monoclinic scandium sesquiselenide (P21/m), F on the Se site by an ML model of the study of a defect (r2SCAN, against HSE06's band edges, with one trapped carrier's self-interaction removed) (remark: further charges may be stable) → defect's formation energy in mid-gap, under the growth that favours it 0.4 eV
trigonal Cd4Ta2O9 (P-3c1), Lu on the O site, under the most favorable growth conditions for the defect by ML-r2SCAN with HSE06 band edges (remark: further charges may be stable) → formation energy with Fermi level in mid gap 2.8 eV
hexagonal tungsten disulphide (P63/mmc), Ta on the W site by an ML model of the study of a defect (r2SCAN+rVV10, against HSE06's band edges) (remark: further charges may be stable) → defect's formation energy in mid-gap, under the growth that favours it -0.6 eV
Zn2SnO4 (P4122), Bi on Sn's site, in the growth that favours it most by ML-r2SCAN with HSE06 band edges (remark: further charges may be stable) → formation energy with Fermi level in mid gap 1.4 eV
rhombohedral ScSb3Te6 (R-3m), Se on the Sb site by an ML model of the study of a defect (r2SCAN+rVV10, against HSE06's band edges) (remark: further charges may be stable) → defect's formation energy in mid-gap, under the growth that favours it 1.1 eV
tetragonal HgCdTe2 (P-4m2), H in an interstitial position by an ML model of the study of a defect (r2SCAN+rVV10, against HSE06's band edges) (remark: further charges may be stable) → defect's formation energy in mid-gap, under the growth that favours it 1.4 eV
orthorhombic Bi4Se3S3 (Pmc21), H in an interstitial position, under the most favorable growth conditions for the defect by ML-r2SCAN+rVV10 with HSE06 band edges (remark: further charges may be stable) → formation energy with Fermi level in mid gap 0.6 eV
tetragonal CaPbMg14Te16 (P-4m2), Cl in an interstitial position by an ML model of the study of a defect (r2SCAN, against HSE06's band edges) (remark: further charges may be stable) → defect's formation energy in mid-gap, under the growth that favours it 0.9 eV
monoclinic LiMnGaSe3 (Cm), H in an interstitial position, under the most favorable growth conditions for the defect by ML-r2SCAN with HSE06 band edges (remark: further charges may be stable) → formation energy with Fermi level in mid gap 1.6 eV
tetragonal InGa2AlAs4 (I-42m), H in an interstitial position by an ML model of the study of a defect (r2SCAN+rVV10, against HSE06's band edges) (remark: further charges may be stable) → defect's formation energy in mid-gap, under the growth that favours it 2.0 eV
rhombohedral CdIn4As4S (R3m), Se in an interstitial position by an ML model of the study of a defect (r2SCAN+rVV10, against HSE06's band edges) (remark: further charges may be stable) → defect's formation energy in mid-gap, under the growth that favours it 2.0 eV
orthorhombic K2AgSb (Cmcm), O on the Sb site, under the most favorable growth conditions for the defect by ML-r2SCAN+rVV10 with HSE06 band edges (remark: further charges may be stable) → formation energy with Fermi level in mid gap 2.2 eV
Cd8Te7S (F-43m), Te vacancy, in the growth that favours it most by ML-r2SCAN+rVV10 with HSE06 band edges (remark: further charges may be stable) → formation energy with Fermi level in mid gap 1.4 eV
CdSn2O5 (Pmc21), Sn vacancy, in the growth that favours it most by ML-r2SCAN with HSE06 band edges (remark: further charges may be stable) → formation energy with Fermi level in mid gap 6.3 eV
ScPtSb (F-43m), interstitial H, in the growth that favours it most by ML-r2SCAN with HSE06 band edges (remark: further charges may be stable) → formation energy with Fermi level in mid gap 1.7 eV
rhombohedral germanium(IV) sulfide (R-3m), Pb on the Ge site, under the most favorable growth conditions for the defect by ML-r2SCAN+rVV10 with HSE06 band edges (remark: further charges may be stable) → formation energy with Fermi level in mid gap 0.9 eV
monoclinic Ag2CdSiSeS3 (Cm), Al on the Cd site, under the most favorable growth conditions for the defect by ML-r2SCAN+rVV10 with HSE06 band edges (remark: further charges may be stable) → formation energy with Fermi level in mid gap 0.8 eV
cubic cerium(IV) oxide (Fm-3m), H in an interstitial position, under the most favorable growth conditions for the defect by ML-r2SCAN with HSE06 band edges (remark: further charges may be stable) → formation energy with Fermi level in mid gap 0.6 eV
orthorhombic Sr5ZrTi4O15 (Cmm2), vacancy on the O sublattice, under the most favorable growth conditions for the defect by ML-r2SCAN with HSE06 band edges (remark: further charges may be stable) → formation energy with Fermi level in mid gap -2.7 eV
hexagonal LiGe3SiSe4Br3 (P63), As on the Se site by an ML model of the study of a defect (r2SCAN, against HSE06's band edges, with one trapped carrier's self-interaction removed) (remark: further charges may be stable) → defect's formation energy in mid-gap, under the growth that favours it 0.7 eV
monoclinic Na3Sr2TaS6 (C2/m), Sc on the Ta site, under the most favorable growth conditions for the defect by ML-r2SCAN with HSE06 band edges (remark: further charges may be stable) → formation energy with Fermi level in mid gap 0.2 eV
tetragonal AgTiNbO5 (I4/mmm), vacancy on the Ag sublattice, under the most favorable growth conditions for the defect by ML-r2SCAN with HSE06 band edges (remark: further charges may be stable) → formation energy with Fermi level in mid gap 0.3 eV
spinel magnesium scandium sulfide, Li on the Mg site, under the most favorable growth conditions for the defect by ML-r2SCAN with HSE06 band edges (remark: further charges may be stable) → formation energy with Fermi level in mid gap 0.3 eV
tetragonal Sr3Ga2O6 (I4/mmm), H in an interstitial position, under the most favorable growth conditions for the defect by ML-r2SCAN with HSE06 band edges (remark: further charges may be stable) → formation energy with Fermi level in mid gap 0.5 eV